Crystal  Space group  Case  Method  Remark  Result
SrCaSn2O6  Pmc2_1, no. 26  (110) face  ML-r2SCAN meta-GGA  -  surface energy σ 1.42 J m-2
Pt8CuAg15  Cm  -  ML-r2SCAN+rVV10  -  estimated band-gap energy 0.00 eV
CdGaON  Pca2_1, no. 29  point defect H_i  ML-r2SCAN with HSE06 band edges  further charges may be stable  (+/0) donor level above the valence band 1.64 eV
SrLa2Al6In5Fe21  I4/mmm, no. 139  -  ML-r2SCAN meta-GGA  -  estimated band-gap energy 0.00 eV
Y2Hf4Ga3O3  Cmcm, no. 63  (010) face  ML-r2SCAN meta-GGA  -  WF 2.94 eV
Ba2Ca2BiAsO  I4mm  -  ML-r2SCAN+rVV10  -  hole effective mass 0.277 mₑ
Sr2GeGa3  Pmm2, no. 25  -  ML-r2SCAN meta-GGA  -  estimated band-gap energy 0.00 eV
Sr4PbS2  Cmcm  (130) surface  ML-r2SCAN+rVV10  -  WF 2.67 eV
LaRu2H6  P6/mmm, no. 191  (0001) face  ML-r2SCAN meta-GGA  -  WF 2.10 eV
neodymium(III) oxide (Nd2O3)  Pccn, no. 56  (100) face, from the bulk band edges  ML-HSE06 hybrid DFT  4f levels left out  ionisation energy 6.47 eV
rubidium perbromate (RbBrO4)  P4mm, no. 99  -  ML-HSE06 hybrid DFT  -  high-frequency relative permittivity 2.28
NaAg3Sc4S8  C2/c  (100) surface  ML-r2SCAN meta-GGA  -  ionisation energy 5.34 eV
LiInAl2  Fm-3m  -  ML-GGA-PBEsol  -  intrinsic resistivity at 300 K 8.3 μΩ cm
Hf2YHgB4  P-6m2, no. 187  -  ML-r2SCAN meta-GGA  -  estimated band-gap energy 0.00 eV
PrCdO2Br  I4mm  -  ML-r2SCAN+D4  without LO-TO splitting  top zone-centre optical mode 506 cm⁻¹
TiV2Ni2  I4/mmm, no. 139  (105) face  ML-r2SCAN meta-GGA  -  WF 4.30 eV
Ti2GaN(0001)/SrIn2P2(0001)  -  -  ML-r2SCAN+rVV10 with HSE06 band edges  this method failed a lab check  Schottky barrier to the conduction band 0.97 eV
MgTa2N4  P4_122, no. 91  -  ML-r2SCAN meta-GGA  -  estimated band-gap energy 1.32 eV
gallium vanadate (GaVO4)  P-1, no. 2  neutral point defect Va_V, V-rich  ML-r2SCAN meta-GGA  -  formation energy 12.00 eV
Ca2MnTa2O8  C2/c, no. 15  -  ML-r2SCAN+U  -  bulk modulus K 118 GPa
bilayer AlO(OH)  -  -  ML-r2SCAN+rVV10  this method failed a lab check  work of adhesion (W_ad) 0.931 J m-2
RbTh2Se6  Immm, no. 71  -  ML-HSE06 hybrid DFT  -  estimated band-gap energy 0.00 eV
Nb3Si(100)/BaO2H2(001)  -  -  ML-r2SCAN+rVV10 with HSE06 band edges  this method failed a lab check  Schottky barrier to the conduction band 1.65 eV
cubic ZnS(100)/cubic GeTe(110) interface  -  -  ML-r2SCAN+rVV10 with HSE06 band edges  -  valence band step from GeTe to ZnS -1.67 eV
Fe2B(101) deposited on cubic CaTiO3(110)  -  -  ML-r2SCAN+rVV10  this method failed a lab check  ideal work of separation (W_sep) 1.61 J m-2
Rb5IO6  C2/m, no. 12  -  ML-r2SCAN meta-GGA  -  high-frequency relative permittivity 2.88
junction between β-Al1.25In0.25Ga0.5O3 and β-(AlxGa1−x)2O3 (x = 0.375) grown on β-Ga2O3(001)  -  -  an ML model of a dielectric-dependent hybrid+SOC  this method failed a lab check  conduction band step from β-Al1.25In0.25Ga0.5O3 to β-Al0.75Ga1.25O3 -0.03 eV
MoS2 monolayer/Mo(100)  -  -  ML-r2SCAN+rVV10 with HSE06 band edges  this method failed a lab check  Schottky barrier to the conduction band 0.79 eV
SrV2InSi2O9  P3m1, no. 156  neutral point defect Va_O, O-rich  ML-r2SCAN+U  -  formation energy 5.11 eV
chalcopyrite BeGeP2  -  (100) face  ML-r2SCAN+rVV10  -  surface energy σ 1.36 J m-2
MoN(10-10) deposited on monoclinic BiVO4(010)  -  -  ML-r2SCAN+rVV10  this method failed a lab check  ideal work of separation (W_sep) 2.03 J m-2
Be4Ni2Ag2Ge  P2, no. 3  -  ML-r2SCAN meta-GGA  -  modulus of rigidity 57 GPa